Estimates, from a fitted model

Each compound, then its ML-estimated Debye temperature θ_D [K]
Ag0.95Ni1.86Te1.4Se0.6 is 200
Sr₀.₅La₀.₅Rh₂ is 242
Pt₂SnZn is 211
BaCoLaO₄ is 360
Lu₂Pd₂Sn is 208
B₄TbV₄ is 683
O₆Rb₃SbZn₂ (C2/m) is 308
Ce₀.₀₅Sm₀.₉₅V₀.₉₀₆Ge₃ is 347
La₀.₇₅Nd₀.₂₅CoO₃ is 454
In₂P₂W₇ is 287
Zr₂Pd₀.₂₈Ti₀.₇₂ is 236
P₀.₇As₀.₃ is 272
Al₂NbSn is 373
W0.97Nb0.03 is 382
Ge₁₂PrRu₄ is 353
CuK₃O is 209